SiP2 (Pna21) was studied in ML-r²SCAN, where its maximum phonon gap width Δω_max equals 33 1/cm.
Within ML-r²SCAN, CaAg2PF8 (P2/m) is found to have a maximum phonon gap width Δω_max of 123 1/cm.
Within ML-r2SCAN+U, Ba3UFe2O9 (P3m1) is found to have a maximum phonon gap width Δω_max of 36 1/cm.
SiS2O8 (C2/c, No. 15) was studied in ML-r2SCAN+rVV10, where its maximum phonon gap width Δω_max equals 138 1/cm.
TiAlCsO4 (Imm2, No. 44) was studied in ML-r²SCAN, where its maximum phonon gap width Δω_max equals 114 1/cm.
Within ML-r²SCAN, Cs6K2RbTa2VO12 (P21/m) is found to have a maximum phonon gap width Δω_max of 162 1/cm.
Within ML-r²SCAN, Rh9Cu2In (P4/mmm) is found to have a maximum phonon gap width Δω_max of 0 1/cm.
Within ML-r²SCAN, Rb2Cs2TeO5 (P42/mnm, No. 136) is found to have a maximum phonon gap width Δω_max of 122 1/cm.
CaNi4As12 (Im-3) was studied in ML-r²SCAN, where its maximum phonon gap width Δω_max equals 3 1/cm.
Within ML-r²SCAN, Sn2Mg6Si (Immm, No. 71) is found to have a maximum phonon gap width Δω_max of 4 1/cm.
Zr5S8 (C2/m) was studied in ML-r²SCAN, where its maximum phonon gap width Δω_max equals 15 1/cm.
Mg4SbNTe (Cmcm, No. 63) was studied in ML-r2SCAN+rVV10, where its maximum phonon gap width Δω_max equals 15 1/cm.